Estimated by a model fitted to DFT

We ran surrogate HSE06 on oxygen at a sulfur site next to substitutional tin on the molybdenum sublattice in bulk 2H-MoS2 and found that its energy released by the reaction O_S(0) + Sn_Mo(-2) → O_S–Sn_Mo(-2) is 0.29 eV. When the O_Si-Cu_i pair in 3C-SiC is calculated with ML-HSE06, the binding energy (attraction positive) for O_Si(+1) + Cu_i(+1) → O_Si–Cu_i(+2) is 0.43 eV. We ran ML-estimated HSE06 on the As_N-Mn_i complex in wurtzite GaN [P63mc] (remark: shallow levels aren't counted) and found that its transition level below conduction band (+3/+2) is 2.5 eV. We ran surrogate HSE06 on Zn at a site normally held by Si as a nearest neighbour of one In atom in place of a host Si atom in silicon and found that its binding energy (positive if they attract) (In_Si(0) + Zn_Si(0) → In_Si–Zn_Si(0)) is 1.47 eV. We ran surrogate HSE06 on a nearest-neighbor pair of a missing Al atom and substitutional Sn on the Al sublattice in sapphire (Al2O3) and found that its binding energy for E_F pinned at the conduction band's bottom is -0.5 eV. When a complex of interstitial F and one Cr atom in an interstitial position at nearest-neighbour separation in monoclinic HfO2 is calculated with surrogate HSE06 (remark: shallow levels aren't counted), the thermodynamic +3/+2 level above the valence band is 1.16 eV. When the nearest-neighbour configuration of a single Ta atom replacing Al and the Ti-on-Al substitution in wurtzite AlN [P63mc] is calculated with surrogate HSE06 (remark: shallow levels aren't counted), the +3/+2 level, VBM-referenced is 2.28 eV. We ran estimated HSE06 on a complex of Ba in place of one La atom and N replacing an O atom in hexagonal La2O3 and found that its binding energy of the complex formed via Ba_La(-1) + N_O(0) → Ba_La–N_O(-1) is 0.01 eV. When C occupying one N site paired with the K_i defect at nearest-neighbour distance in h-BN [P63/mmc] is calculated with estimated HSE06, the binding energy of the pair in charge state +1 is 0.35 eV. We ran surrogate HSE06 on the 1NN complex of substitutional P on the Ge site with As occupying one Ge site in SiGe, ordered as zinc blende (the real alloy is random) and found that its binding energy (positive if they attract) (As_Ge(+1) + P_Ge(+1) → As_Ge–P_Ge(+2)) is -0.33 eV. We ran ML-HSE06 on Al on Ga's site next to Ta on Ga's site in InGaZnO4 [P2/m] (an ordered alloy) and found that its energy released by the reaction Al_Ga(0) + Ta_Ga(+2) → Al_Ga–Ta_Ga(+2) is 0.08 eV. We ran surrogate HSE06 on substitutional Ge on the Hf site and substitutional Si on the Hf site side by side in HfSiO4 [I41/amd] (remark: shallow levels aren't counted) and found that its transition level above valence band (+2/+1) is 0.38 eV. When the -1 state of Au in interstitial configuration in tetragonal ZrO2 is calculated with ML-HSE06, the energy barrier for diffusion (excluding formation) is 1.23 eV. We ran ML-predicted HSE06 on an interstitial Cu atom adjacent to a single Cu interstitial in alpha-quartz SiO2 [P3221] (remark: shallow levels aren't counted) and found that its +3/+2 charge-state transition energy above the VBM is 0.9 eV. When an extra, interstitial nitrogen atom beside a missing gallium atom in β-Ga2O3 is calculated with surrogate HSE06, the binding energy, neutral complex from neutral partners is 4.52 eV. We ran estimated r2SCAN on the As interstitial [0] in wurtzite BeO and found that its migration barrier is 0.99 eV.